Surrogate-model predictions

{"formula": "cubic CaO(100)/cubic LaN(100) stack", "xc": "surrogate r²SCAN+rVV10", "work of separation (WoS) [J/m²]": 0.54}
{"formula": "rutile-type RuO2(110)/zircon-type HfSiO4(100) stack", "xc": "surrogate r²SCAN+rVV10", "remark": "this method failed a lab check: work of separation", "work of separation (WoS) [J/m²]": 0.87}